Surrogate-model predictions

Si, Bi_Si–Li_i center; ML-estimated HSE06; E_bind ((Bi_Si-Li_i)⁰ from Bi_Si⁰ + Li_i¹⁺ + e⁻, positive = bound) 0.18 eV
m-ZrO2, Mg_Zr–Nb_Zr center; ML-HSE06; E_bind (n-type limit, EF = Ec, positive = bound) -0.3 eV
zinc-blende AlAs (F-43m), I on As's site next to interstitial Mn; ML-predicted HSE06; E_bind (neutral pair from neutral constituents, positive = bound) 0.46 eV
molybdenite (MoS2) (P63/mmc), Mg_Mo–Fe_i center; estimated HSE06; E_bind (p-type limit, EF = Ev, positive = bound) 1.48 eV